ML-r2SCAN+rVV10 predicts that the (10-2) facet of lanthanum silver tin telluride LaAgSn2Te4 (P2/m, monoclinic) has a surface energy of 0.4 J/m².
ML-DFT-r2SCAN predicts that the (111) facet of cadmium iodide CdI3 (C2, monoclinic) has a surface energy of 0.1 J/m².
ML-DFT-r2SCAN gives the (11-21) surface of YSc2V3C6 (P63/mcm) a surface energy of 1.7 J/m².
ML-DFT-r2SCAN gives the (11-20) facet of strontium bismuth thorium oxide SrBi2ThO6 (R32, rhombohedral) a surface energy of 0.5 J/m².
ML-DFT-r2SCAN gives the (301) facet of Co3Ir intermetallic (I4/mmm, tetragonal) a surface energy of 2.3 J/m².
ML-DFT-r2SCAN gives the (001) facet of Ca20Ho6Mo9 intermetallic (Immm, orthorhombic) a surface energy of 0.5 J/m².
ML-DFT-r2SCAN gives the (0001) facet of nickel tin antimonide Ni5SnSb (P312, trigonal) a surface energy of 1.2 J/m².
ML-DFT-r2SCAN predicts that the (103) facet of CaSc18In8Pd3Pt (P4mm, tetragonal) has a surface energy of 1.2 J/m².
ML-r2SCAN+U gives the (011) facet of ordered Zr0.5Ti0.5O2 (P2/c, monoclinic) a surface energy of 1.3 J/m².
ML-DFT-r2SCAN predicts that the (10-1) facet of Sr6La8Si7SnTe10 (Pm, monoclinic) has a surface energy of 0.5 J/m².
ML-DFT-r2SCAN gives the (001) facet of Tb3Fe2Ge3Pd2C (Cmcm, orthorhombic) a surface energy of 1.6 J/m².
ML-r2SCAN+rVV10 predicts that the (10-11) surface of NaLiSmIn2AgTe6 (R-3m) has a surface energy of 0.5 J/m².
ML-DFT-r2SCAN gives the (01-2) facet of magnesium scandium tantalum oxide Mg2ScTaO6 (P-1, triclinic) a surface energy of 1.2 J/m².
ML-DFT-r2SCAN gives the (013) surface of Te7WS2O14 (Pmm2) a surface energy of 0.3 J/m².
ML-DFT-r2SCAN gives the (211) facet of titanium aluminum chromium silicide TiAlCrSi3 (Pnma, orthorhombic) a surface energy of 1.6 J/m².
ML-DFT-r2SCAN predicts that the (001) surface of SrPt3Al5 (Cmcm) has a surface energy of 1.3 J/m².
ML-r2SCAN+rVV10 gives the (0001) facet of LaCu2 intermetallic (P6/mmm, hexagonal) a surface energy of 1.4 J/m².
ML-DFT-r2SCAN predicts that the (11-20) facet of aluminum tantalum oxide AlTaO3 (R-3c, rhombohedral) has a surface energy of 1.4 J/m².
ML-r2SCAN+rVV10 predicts that the (103) facet of ZnIn2SiAs4 (I-42m, tetragonal) has a surface energy of 0.9 J/m².
ML-DFT-r2SCAN predicts that the (113) facet of CuIn3P2Se2 (P-4m2, tetragonal) has a surface energy of 0.6 J/m².
ML-DFT-r2SCAN predicts that the (10-14) facet of barium lead oxide BaPbO3 (R-3, rhombohedral) has a surface energy of 0.6 J/m².
ML-DFT-r2SCAN predicts that the (131) facet of chromium molybdenum nitride Cr5MoN6 (C2/m, monoclinic) has a surface energy of 1.6 J/m².
ML-DFT-r2SCAN gives the (0001) facet of hafnium gallium carbide Hf5Ga3C (P63/mcm, hexagonal) a surface energy of 2.1 J/m².
ML-r2SCAN+rVV10 predicts that the (100) surface of Ca3Au3Sb4 (I-43d) has a surface energy of 0.8 J/m².